Compound & Space group & Case & Functional & E_f (close antisite pair) [eV] \\
\hline
Gd2WO6 & P6322, No. 182 & paired Gd-on-W and W-on-Gd antisites, charge: 0 & ML-r2SCAN & 3.55 \\